Crystal, Space group, Functional, Shear modulus [GPa]
Ta4Be4CrWC8, R-3m, ML-r2SCAN, 220